ML-DFT (r2SCAN) predicts that rhombohedral EuTiAs2 (#166) has a ρ of 6.67 g/cm^3.
ML-DFT (r2SCAN) predicts that Pr2O3 (P-3m1) (at 300 K) has a median mean free path of heat-carrying phonons of 14.7 nm.